Surrogate-model predictions

ML-predicted r²SCAN+rVV10 run on P63/mmc C(0001) on P4/mmm BaNb7O9(001) finished: work of separation = 0.8 J/m^2
ML-predicted r²SCAN+rVV10 run on P63/mmc Co(10-11) covered by Fd-3m LaRh2(111) finished: work of separation = 3.1 J/m^2
ML-predicted r²SCAN+rVV10 run on P63/mmc InSe(0001) on Cmc21 Cs2S3(110) finished: work of separation = 0.2 J/m^2
ML-predicted r²SCAN+rVV10 run on P63/mmc Mg(0001) covered by Fd-3m PrPt2(110) finished: work of separation = 2.5 J/m^2
ML-predicted r²SCAN+rVV10 run on Fm-3m CoSi2(111) on P4/mmm PdHg(110) finished: work of separation = 2.2 J/m^2
ML-predicted r²SCAN+rVV10 run on P-3m1 CaI2(0001) covered by I41/a AgTcO4(112) finished: work of separation = 0.2 J/m^2
ML-predicted r²SCAN+rVV10 run on interface between K(110) and V-terminated 211 MAX-structured V2AlC(0001) (remark: this method has passed no lab check, and failed one on pairs that react) finished: work of separation = 1 J/m^2
ML-predicted r²SCAN+rVV10 run on P63mc MgTe(10-10) covered by P63/mmc TaS2(0001) (remark: this method failed a lab check: work of separation) finished: work of separation = 0.4 J/m^2
ML-predicted r²SCAN+rVV10 run on Fm-3m RbCl(110) covered by Fm-3m BaO(100) finished: work of separation = 0.3 J/m^2
ML-predicted r²SCAN+rVV10 run on I4/mmm Gd2BiO2(001) covered by P6/mmm ZrB2(0001) finished: work of separation = 3.2 J/m^2
ML-predicted r²SCAN+rVV10 run on interface between Ga(010) and SiO2(001) (α-cristobalite type) (remark: this method failed a lab check: a work of adhesion's change between two substrates) finished: work of separation = 1.6 J/m^2
ML-predicted r²SCAN+rVV10 run on Pnnm In4Te3(010) covered by Fm-3m Pd(110) (remark: this method failed a lab check: work of separation) finished: work of separation = 2.1 J/m^2
ML-predicted r²SCAN+rVV10 run on Ibam Ba2ZnSb2(110) on I4/mcm TlSe(100) finished: work of separation = 0.9 J/m^2
ML-predicted r²SCAN+rVV10 run on R-3m NaTlO2(10-14) covered by P42/ncm AuBr(001) finished: work of separation = 0.2 J/m^2
ML-predicted r²SCAN+rVV10 run on Pnma Ca3SiO(100) on P-4m2 Si3Ge(112) [diamond structure (110)] finished: work of separation = 1.8 J/m^2
ML-predicted r²SCAN+rVV10 run on I4/mcm Nb5Ge3(110) on Fm-3m Rb2PbCl6(110) (remark: this method failed a lab check: work of separation) finished: work of separation = 2.4 J/m^2
ML-predicted r²SCAN+rVV10 run on I41/amd Mo2N(101) covered by Fm-3m TaN(100) finished: work of separation = 3.9 J/m^2
ML-predicted r²SCAN+rVV10 run on C2/m NbAs2(20-1) covered by P4/nmm ZrSiS(001) finished: work of separation = 0.7 J/m^2
ML-predicted r²SCAN+rVV10 run on interface between Cu(001) and orthorhombic perovskite-structured LaInO3(010) (remark: this method failed a lab check: a work of adhesion's change between two substrates) finished: work of separation = 2.1 J/m^2
ML-predicted r²SCAN+rVV10 run on F-43m BeTe(111)A covered by P-3m1 La2O3(01-11) finished: work of separation = 1.2 J/m^2
ML-predicted r²SCAN+rVV10 run on Fm-3m HfO2(110) covered by I-4 Ti3Ge(110) (remark: this method failed a lab check: work of separation) finished: work of separation = 2.2 J/m^2
ML-predicted r²SCAN+rVV10 run on R-3m Bi(0001) on P63/mmc Ti3SiC2(0001) finished: work of separation = 2.1 J/m^2
ML-predicted r²SCAN+rVV10 run on P4/nmm BaHfN2(001) covered by Fm-3m Ca(100) (remark: this method failed a lab check: work of separation) finished: work of separation = 1.2 J/m^2
ML-predicted r²SCAN+rVV10 run on Cmce BaB2Se6(001) covered by P21/m HfTe3(001) (remark: this method failed a lab check: work of separation) finished: work of separation = 0.3 J/m^2